Predictions of a model fitted to DFT for materials that may not exist (not first-principles results):

Calculations on amorphous Li38Si37Al25 oxide with ML-r²SCAN with HSE06's shift (remark: a learned potential made the glass; this method failed a lab check) yield an estimated Tauc gap of 6.3 eV.